Neural-network predictions for possibly hypothetical materials.

| formula | symmetry | functional | remark | result |
|---|---|---|---|---|
| orthorhombic TiC6 | Imm2, #44 | ML-r²SCAN | - | formation energy from the elements 0.1 eV per atom |
| ErSi deposited on Ge(100) | - | ML-r²SCAN | - | specific interfacial energy 0.2 J m⁻² |
| film of cubic Nb3Sn(100) on cubic antiperovskite Sr3BiN(100) | - | ML-r2SCAN+rVV10 | this method failed a lab check | ideal work of separation (W_sep) 2.0 J m⁻² |
| amorphous ZrO2–La2O3–Al2O3 (62.1 mol% ZrO2, 19.3 mol% La2O3, 18.6 mol% Al2O3) | - | ML-r2SCAN with HSE06's shift | a learned potential made the glass; this method failed a lab check | predicted Tauc-plot optical bandgap 5.4 eV |